AgMg(110) on BaWO4(001) (scheelite structure) / ML-r2SCAN+rVV10 (remark: this method failed a lab check) / W_sep: 0.61 J/m2
Rh(111) on Sr2TiO4(001) (K2NiF4 structure) / ML-r2SCAN+rVV10 (remark: this method failed a lab check) / W_sep: 1.12 J/m2